Estimated by a model fitted to DFT

Formula & System & Method & Remark & Result \\
\hline
bixbyite In2O3 & Hf_In-C_In pair & ML-predicted HSE06 & - & binding energy Eb (isolated defects minus complex) for (C_In–Hf_In)• from C_In• + Hf_In• + e⁻ 0.18 eV \\
monoclinic HfO2 & Cu_i-Cu_i pair & estimated HSE06 & - & binding energy Eb (isolated defects minus complex) for Fermi level at the host's own trapped hole's level -1.6 eV \\
GaAs & S_As-Ba_Ga pair & surrogate HSE06 & - & binding energy Eb (isolated defects minus complex) for (Ba_Ga–S_As)• from Ba_Ga× + S_As• 0.67 eV \\
monoclinic ZrO2 & Mn_i-Hf_Zr pair & estimated HSE06 & shallow levels aren't counted & transition level ε(3+/4+) measured from the VBM 1.27 eV \\